Machine-learning estimates, not calculations

silicon (Si), Ni interstitial defect complexed with a Na interstitial defect
functional: ML-predicted HSE06
binding energy (positive if they attract) (between neutral defects): 0.06 eV

zinc-blende GaAs (F-43m), Cl on As's site next to interstitial C
functional: ML-HSE06
binding energy (positive if they attract) (between neutral defects): 1.59 eV